compound & theory & remark & work of interfacial separation [J m-2] \\
\hline
orthorhombic CaTiO$_3$(010) on monoclinic Al$_2$O$_3$(100) & ML-r²SCAN+rVV10 & this method failed a lab check & 2.0 \\
cubic KZnF$_3$(110) on tetragonal AlInP$_2$(112) [zincblende (110)], fit 4 & ML-r²SCAN+rVV10 & this method failed a lab check & 1.3 \\
C2/m Ca3V2O8(11-2) on P42/mnm SnO2(100) & ML-r²SCAN+rVV10 & this method failed a lab check & 1.4 \\
Fm-3m Pt(100) on P42/mnm Ti2N(110) & ML-r²SCAN+rVV10 & this method failed a lab check & 6.1 \\
tetragonal ZrH$_2$(101) on hexagonal MoTe$_2$(0001), fit 2 & ML-r²SCAN+rVV10 & this method failed a lab check & 0.6 \\
3C-Ag(100) on bcc Cr(100) & ML-r²SCAN+rVV10 & this method failed a lab check & 2.2 \\
cubic CuI(110) on cubic ScS(100) & ML-r²SCAN+rVV10 & this method failed a lab check & 0.6 \\
chalcopyrite-type ZnSnSb$_2$(110) on tetragonal ZnF$_2$(110) & ML-r²SCAN+rVV10 & this method failed a lab check & 0.6 \\